Estimated by a model fitted to DFT

compound; space group; case; theory; diffusion barrier [eV]
SiC; P63mc; migration of interstitial Ti, 4H, charge +4; estimated r2SCAN; 2.23